{"compound": "La4Ce3Mg2Cu6Ni3", "space_group": "P-4m2", "system": "(001) surface", "method": "ML-r2SCAN", "surface energy γ [J/m^2]": 0.9}
{"compound": "Na7CaSi8O7N9", "space_group": "P1", "method": "ML-r2SCAN and r2SCAN+rVV10", "ε_inf": 3.1}
{"compound": "Sc3Cu2Ga", "space_group": "P-3m1", "system": "(10-18) face", "method": "ML-r2SCAN", "vacuum work function [eV]": 3.5}
{"compound": "Cu6AuGa5", "space_group": "Immm", "method": "ML-r2SCAN", "bulk modulus K [GPa]": 128}
{"compound": "NiZn2Al3O8", "space_group": "R-3m", "method": "ML-r2SCAN+U", "shear modulus [GPa]": 95}
{"compound": "Hg2P2O7·2H2O", "space_group": "P-1", "method": "ML-r2SCAN", "shear modulus [GPa]": 18}
{"compound": "amorphous Ge0.46Hf0.2Si0.18Al0.16Ox", "method": "ML-r2SCAN+rVV10", "remark": "a learned potential made the glass", "energy of formation from the elements [eV per atom]": -2.5}
{"compound": "K3DyTe3", "space_group": "R-3", "method": "ML-r2SCAN", "remark": "without LO-TO splitting", "maximum zone-center phonon frequency (no LO-TO splitting) [cm^-1]": 151}
{"compound": "body-centered cubic columbium", "system": "dilute Sr impurity", "method": "ML-r2SCAN", "enthalpy of dissolution of the solute from its elemental form [eV]": 3.4}
{"compound": "lanthanum metal", "space_group": "P6_3/mmc", "system": "dilute Zr impurity", "method": "ML-r2SCAN", "enthalpy of dissolution of the solute from its elemental form [eV]": 0.6}
{"compound": "Ba2GaInS5", "space_group": "Pnma", "system": "(001) surface", "method": "ML-r2SCAN+rVV10", "IP [eV]": 5.5}
{"compound": "Mg2Nb4SiPd12Pt3", "space_group": "P6_3/mmc", "method": "ML-r2SCAN", "predicted electronic band gap [eV]": 0.0}
{"compound": "ZrBr2 homobilayer", "method": "ML-r2SCAN+rVV10", "remark": "this method failed a lab check", "work of separation [J/m^2]": 0.25}
{"compound": "barium metavanadate", "space_group": "C2/m", "method": "ML-r2SCAN+U", "remark": "without LO-TO splitting", "maximum zone-center phonon frequency (no LO-TO splitting) [cm^-1]": 964}
{"compound": "ZrBeSi", "space_group": "P63/mmc", "method": "ML-r2SCAN", "α_V/3 at 300 K [ppm/°C]": 7}
{"compound": "Bi2Zr3S9", "space_group": "P6_3/m", "system": "(0001) face", "method": "ML-r2SCAN+rVV10", "IP [eV]": 5.8}
{"compound": "Na8TiO6", "space_group": "I-4", "method": "ML-PBE0", "remark": "without LO-TO splitting", "maximum zone-center phonon frequency (no LO-TO splitting) [cm^-1]": 666}
{"compound": "Rh3Zn2Al", "space_group": "P-3m1", "method": "ML-r2SCAN", "unscreened plasma frequency [eV]": 6.3}
{"compound": "InSb(111)A contacted by LaPd3(100)", "method": "ML-r2SCAN+rVV10 with HSE06 band edges", "remark": "this method failed a lab check", "φ_Bn [eV]": 0.0}
{"compound": "Te2SiO4", "space_group": "Pnma", "system": "(100) face", "method": "ML-r2SCAN", "IP [eV]": 5.5}
{"compound": "scheelite calcium wolframate", "method": "ML-r2SCAN+U", "remark": "without LO-TO splitting", "maximum zone-center phonon frequency (no LO-TO splitting) [cm^-1]": 938}
{"compound": "CoNiRhGa", "space_group": "F-43m", "method": "ML-r2SCAN", "unscreened plasma frequency [eV]": 5.3}
{"compound": "RhTe2/Si(111) Schottky contact", "method": "ML-r2SCAN with HSE06 band edges", "remark": "this method failed a lab check", "φ_Bn [eV]": 0.5}
{"compound": "Al0.125Ga0.875As0.4375P0.5625/CdS heterojunction, coherently strained to (001)-oriented GaAs", "method": "ML-HSE06 with spin–orbit coupling", "remark": "this method failed a lab check", "CBO (second layer − the first layer) [eV]": -0.9}
{"compound": "Rb2Sc2SnO7", "space_group": "C2/c", "method": "ML-GW (G0W0@r2SCAN)", "predicted electronic band gap [eV]": 5.9}
{"compound": "amorphous SiZrOx (Si:Zr = 58:42)", "method": "ML-r2SCAN+rVV10", "remark": "a learned potential made the glass", "Young modulus [GPa]": 80}
{"compound": "Ca3Cd6CoGeS13", "space_group": "Imm2", "system": "interstitial S", "method": "ML-r2SCAN with HSE06 band edges", "remark": "further charges may be stable", "(+/0) donor level above the valence band [eV]": 0.6}
{"compound": "ZnAl2O4(001) (spinel type)–NiAl(110) interface", "method": "ML-r2SCAN+rVV10", "remark": "this method failed a lab check", "work of separation [J/m^2]": 0.9}
{"compound": "Rh(110)–1L-BiOI interface", "method": "ML-r2SCAN+rVV10", "unrelaxed work of separation W_sep [J/m^2]": 1.1}
{"compound": "Sc5Sb3", "space_group": "Pnma", "method": "ML-r2SCAN+rVV10", "shear modulus [GPa]": 44}
{"compound": "GeAu5", "space_group": "Cmmm", "method": "ML-r2SCAN", "predicted electronic band gap [eV]": 0.0}
{"compound": "RuRh5Al6", "space_group": "Immm", "method": "ML-r2SCAN", "formation enthalpy [eV per atom]": -1.1}